Neural-network predictions for real and hypothetical materials (not simulated directly)

- bilayer CuPt2Cl: ML-r²SCAN+rVV10 (remark: this method failed a lab check) interfacial work of separation 0.391 J/m²
- IrF3 (0001) covered by MgF2 (110): ML-r²SCAN+rVV10 (remark: this method failed a lab check) separation work 1.50 J/m²
- amorphous Al34Te30S36: ML-r2SCAN meta-GGA (remark: a learned potential made the glass) DC dielectric constant 11.8
- tetragonal GeV4Se8 [I-4m2]: ML-r²SCAN+rVV10 bulk modulus B_0 58 GPa
- triclinic Sc4In9Ga3O24 [P1]: ML-r2SCAN meta-GGA direction-averaged coefficient of linear thermal expansion (CLTE) at 300 K 6.3 10⁻⁶/K
- cubic ErNa2 [Fd-3m], (311) surface: ML-r2SCAN meta-GGA workfunction 2.83 eV
- triclinic Mo2SiO7 [P1]: ML-HSE06+D3 estimated band gap E_g 1.06 eV
- Y3CuGeS7 [P63], Mg on Y's site: ML-r²SCAN with HSE06 band edges (remark: further charges may be stable) E(0/-1) - E_VBM 0.62 eV
- Ba0.5Ca0.5SnO3/BiGa0.5Lu0.5O3 on La0.5Bi0.5ScO3(001): an ML model of a dielectric-dependent hybrid with spin–orbit coupling (remark: this method failed a lab check) valence-band offset (Ba0.5Ca0.5SnO3 minus BiGa0.5Lu0.5O3) -1.61 eV
- Fm-3m LiF(100) on Pnma GeS(100): ML-r²SCAN+rVV10 with HSE06 band edges valence-band offset (LiF minus GeS) -4.52 eV
- BaZn2As2 (0001) [P-3m1] covered by NiTiO3 (0001): ML-r²SCAN+rVV10 (remark: this method failed a lab check) separation work 1.23 J/m²
- orthorhombic Y5Co19Si12 [Pbam]: ML-r2SCAN meta-GGA bulk modulus B_0 172 GPa
- monoclinic SrMg3TiN4 [Cm], N monovacancy (V_N): ML-HSE06 hybrid DFT (remark: further charges may be stable) E(+1/0) - E_VBM 2.66 eV
- orthorhombic YMg6Zn6 [Immm], (001) surface: ML-RPBE OH adsorption energy using the revised PBE functional of Hammer, Hansen and Nørskov -1.48 eV
- amorphous As22Si9Ge5Te37Se27: an ML model of a learned potential mass density 4.57 g/cm3
- ScPt3 on Si(001), with segregated P: ML-r²SCAN with HSE06 band edges (remark: this method failed a lab check) n-type Schottky barrier 0.46 eV
- La2Si2O7 (011) covered by FePt (001): ML-r²SCAN+rVV10 (remark: this method failed a lab check) separation work 1.10 J/m²
- InP (100) covered by hexagonal MoS2 (0001): ML-r²SCAN+rVV10 (remark: this method failed a lab check) separation work 0.35 J/m²
- rock salt-type VN (001) with a CuAu (101) overlayer: ML-r²SCAN+rVV10 (remark: this method failed a lab check) ideal work of separation (W_sep) 1.63 J/m²
- amorphous Al0.62Y0.38O0.766N0.49: ML-r2SCAN meta-GGA (remark: a learned potential made the glass) DC dielectric constant 13.9
- Y3Si5 on 3C-SiC(110): ML-r2SCAN meta-GGA interfacial energy γ 1.98 J/m²
- orthorhombic Rb3Cu2Cl5 [Pnma]: ML-HSE06 hybrid DFT estimated band gap E_g 4.03 eV
- two-layer PdSeS: ML-r²SCAN+rVV10 (remark: this method failed a lab check) interfacial work of separation 0.413 J/m²
- Hf (0001)/ML Bi2Se3 junction: ML-r²SCAN+rVV10 work of adhesion W_adh for rigid separation 5.18 J/m²
- monoclinic Pt6O [C2/c], (11-1) surface: ML-r2SCAN meta-GGA workfunction 5.75 eV
- trigonal magnesium dichloride (MgCl2) [P-3m1]: ML-r²SCAN+U+rVV10 and HSE06 ε_s 5.23
- tetragonal Sc3Bi8Sb4C9 [P4/mmm]: ML-PBEsol with spin–orbit coupling electrical resistivity at 300 K 30.3 μΩ·cm
- RuAs2 (010)/hexagonal CdS (11-20) interface: ML-r²SCAN+rVV10 with HSE06 band edges valence-band offset (RuAs2 minus CdS) 0.88 eV
- MgAg/Si (100) interface, with segregated As: ML-r2SCAN meta-GGA interfacial energy γ 0.75 J/m²
- a-SiO2/a-HfO2 interface with Al–V oxide interlayer (cation ratio 50:50): ML-r2SCAN meta-GGA (remark: a learned potential made the glass; this method failed a lab check; the HfO2 is largely crystalline) ΔV_T 0.029 V
- orthorhombic Ag2SnGeS4 [Pmn2_1], Se replacing Sn (Se_Sn): ML-HSE06 hybrid DFT (remark: further charges may be stable) E(0/-1) - E_VBM 1.21 eV
- hexagonal YIn3O6 [P6/mmm]: ML-r2SCAN meta-GGA m_h* 2.57 m_e